Surrogate-model predictions

crystal	space group	system	theory	remark	result
α-Al2O3	R-3c	Be on Al's site next to a vacancy of Al	surrogate HSE06 hybrid DFT	-	binding energy of the complex (> 0 is attractive) for neutral pair from neutral constituents 1.04 eV
O2Si	No. 154	migration of the Cu interstitial, α-quartz, doubly positive	estimated r2SCAN meta-GGA	-	migration barrier 0.12 eV
SiC	F-43m	Cl migration by the vacancy mechanism, 3C, on Si's site, paired with a vacancy of Si, charge -1	estimated HSE06 hybrid DFT	-	migration barrier 4.95 eV
hexagonal La2O3	No. 164	defect pair of C replacing La and C replacing La	estimated HSE06 hybrid DFT	shallow levels aren't counted	transition level ε(8-/6-) measured from the VBM 5.03 eV
ferroelectric orthorhombic HfO2	-	defect pair of Br replacing O and interstitial Ni	ML-estimated HSE06 hybrid DFT	-	binding energy of the complex (> 0 is attractive) for neutral pair from neutral constituents 0.74 eV
anatase O2Ti	-	defect pair of Mg replacing Ti and interstitial Co	ML-predicted HSE06 hybrid DFT	-	binding energy of the complex (> 0 is attractive) for neutral pair from neutral constituents 4.88 eV
diamond cubic Si	No. 227	Al–vacancy pair	surrogate HSE06 hybrid DFT	-	binding energy of the complex (> 0 is attractive) for Al(Si)′ + Va(Si)′ -> (Al(Si)–Va(Si))′′ 0.83 eV
rutile GeO2	P42/mnm	Li on Ge's site next to Sb on Ge's site	ML-HSE06 hybrid DFT	shallow levels aren't counted	transition level ε(-/0) measured from the VBM 1.07 eV
GaInO4Zn	No. 10	defect pair of Ti replacing Zn and interstitial Na, modeled as an ordered alloy	ML-predicted HSE06 hybrid DFT	-	binding energy of the complex (> 0 is attractive) for EF at midgap -0.66 eV
AsB	No. 216	migration of the Ge interstitial, zinc-blende, doubly positive	estimated r2SCAN meta-GGA	-	migration barrier 1.97 eV
NiSi2	Fm-3m	F migration by the interstitial mechanism, fluorite-type	ML-r2SCAN meta-GGA	-	migration barrier 0.74 eV
Si2N2O	Cmc21	As on N's site next to In on Si's site	ML-HSE06 hybrid DFT	-	binding energy of the complex (> 0 is attractive) for As(N)^{••} + In(Si)^{•} -> (As(N)–In(Si))^{•••} 2.69 eV
wurtzite GaN	No. 186	defect pair of interstitial Be and interstitial F	ML-estimated HSE06 hybrid DFT	-	binding energy of the complex (> 0 is attractive) for EF at the VBM 0.16 eV
AlN	No. 186	migration of the Ge interstitial, wurtzite, doubly positive	estimated HSE06 hybrid DFT	-	migration barrier 1.17 eV
beta-Ga2O3	-	defect pair of N replacing O and P replacing Ga	ML-predicted HSE06 hybrid DFT	shallow levels aren't counted	transition level ε(+/2+) measured from the VBM 1.05 eV
cubic Y2O3	Ia-3	Hf on Y's site next to interstitial Cl	ML-estimated HSE06 hybrid DFT	shallow levels aren't counted	transition level ε(-/0) measured from the VBM 5.3 eV